The following values are all machine-learning estimates of the named functional's results, rather than calculations or measurements. Some random noise has been added.

At the ML-predicted DFT-r2SCAN level, the interfacial work of separation (both surfaces relaxed, impurity retained by the one that binds it more strongly) for a layer of TiN (001) on a substrate of pseudobrookite-type Ta₃N₅ (110) with 0.15 ML of Si sandwiched between them (remark: not checked against measurements) is 0.3 J m⁻².
When Ta-terminated TaN (0001) (ε-TaN type) coated with Ag (001), with 6.0e14 atoms/cm² of Ti at the boundary (remark: this method has passed no lab check, and failed one on pairs that react) is treated with ML-predicted r2SCAN+rVV10, the work of separation (relaxed separated slabs minus the joined interface, per unit area, with the impurity on its preferred side) is about 3.30 J m⁻².
For the relaxed adhesion energy (work per area to split the interface, minimized over which surface keeps the impurity) of the Cr (110)/N-terminated antiperovskite-type Ti₃AlN (001) interface with 5.9e14 atoms/cm² of N (remark: not checked against measurements), ML-predicted DFT-r2SCAN yields 2.1 J m⁻².
The ML-predicted r2SCAN+rVV10 interfacial work of separation (both surfaces relaxed, impurity retained by the one that binds it more strongly) for the Cu (001)/TaN-terminated ε-Fe2N-type Ta₂N (-12-11) stack with Mn at 0.25 monolayer coverage between the layers (remark: this method has passed no lab check, and failed one on pairs that react) is 3.46 J m⁻².
For a layer of Cu (001) on a substrate of ζ-Fe2N-type W₂C (111) with 12.2 N atoms per square nanometre sandwiched between them (remark: not checked against measurements), we find the ML-predicted DFT-r2SCAN relaxed work of separation (cost per unit area of detaching the film, with the impurity on the more favourable face) to be 1.6 J m⁻².
According to ML-predicted DFT-r2SCAN, the relaxed work of separation (impurity left on the energetically preferred surface) for the Ir (001)/fluorite-type CaF₂ (111) boundary decorated with B at 1/2 monolayer coverage (remark: not checked against measurements) equals 0.6 J m⁻².
